Approximate values from a learned model for materials that may not exist (not first-principles results)

1. Cs6 Li3 Sb1 Se12 Ta2 (space group Cc), neutral V_Li defect, Li-rich: ML-r2SCAN+rVV10 formation energy E_f 3.10 eV
2. Ac3 As1 Se3 (space group R3c), (10-10) surface: ML-DFT-r2SCAN specific surface energy 0.79 J m-2
3. calcium ferrite (space group Fd-3m), (110) surface: ML-r2SCAN+U specific surface energy 1.11 J m-2
4. Cu1 Ga1 Ni1 Y3 Zn1 (space group Cmce): ML-DFT-r2SCAN formation energy -0.45 eV atom⁻¹
5. LaBi(100)/Pd4S(001) junction: ML-r2SCAN+rVV10 (remark: this method failed a lab check) work of separation W_sep 2.61 J m-2
6. O16 Pt1 Sc2 Se4 (space group P-1): ML-r2SCAN and r2SCAN+rVV10 static dielectric constant κ 7.4
7. Ge4 O3 Te1 (space group Pmn21): ML-DD-r2SCANH with spin-orbit coupling estimated energy band gap 1.53 eV
8. Ba1 P2 Rh1 Ti1 (space group I-4m2), (001) surface: ML-DFT-r2SCAN electron work function 1.34 eV
9. Ag1 Bi2 Se2 (space group P1), (010) surface: ML-DFT-r2SCAN specific surface energy 0.25 J m-2
10. amorphous Co74Hf13Si13: ML-DFT-r2SCAN (remark: a learned potential made the glass) dens. 9.65 g/cm³
11. Ga2 Te3 Zn1 (space group Imm2), Te_Ga defect: ML-r2SCAN+rVV10 with HSE06 band edges (remark: further charges may be stable) (+1/0) CTL above the VBM 0.31 eV
12. ordered Ta2.5Nb0.5Rh (space group P-4m2): ML-DFT-r2SCAN estimated energy band gap 0.00 eV
13. Ca34Te15S51 glass (at.%): ML-DFT-r2SCAN (remark: a learned potential made the glass) εs 16.0
14. C3 Ta2 (space group Cmcm), (101) surface: ML-DFT-r2SCAN electron work function 4.06 eV
15. Ca1 Mg5 S6 (space group C2/m): ML-r2SCAN and r2SCAN+rVV10 static dielectric constant κ 14.4
16. Ir9 Mg1 Nb2 (space group P4/mmm): ML-DFT-r2SCAN G-modulus 177 GPa
17. (La2O3)0.375(Sc2O3)0.292(SiO2)0.333 glass: an ML model of a learned potential dens. 4.88 g/cm³
18. S1 Se2 Sn3 (space group Immm): ML-r2SCAN+rVV10 bulk modulus B0 56 GPa
19. HfGe on CdSe(0001): ML-DFT-r2SCAN interfacial energy -0.15 J m-2
20. Ca4Ta2O9 (space group P63/m), Ca migration by the vacancy mechanism, charge: 2, path: the easiest: ML-r2SCAN on a learned potential's paths migration energy ΔEm 0.97 eV
21. amorphous Ge16Al4S80: ML-r2SCAN+D3 (remark: a learned potential made the glass) energy of formation per atom -0.17 eV atom⁻¹
22. CaF2(111) on top of LuVO4(100): ML-r2SCAN+rVV10 with HSE06 band edges valence-band offset (film minus the substrate) -1.70 eV
23. Al1 Bi1 K1 (space group P4/nmm), Bi–K antisite pair, charge: 0: ML-r2SCAN+rVV10 E_f (close antisite pair) 2.13 eV
24. La0.5Bi0.5AlO3/NaSbO3 on PbTiO3(001): an ML model of a dielectric-dependent hybrid with spin–orbit coupling (remark: this method failed a lab check) conduction-band offset (second layer minus the first layer) -2.00 eV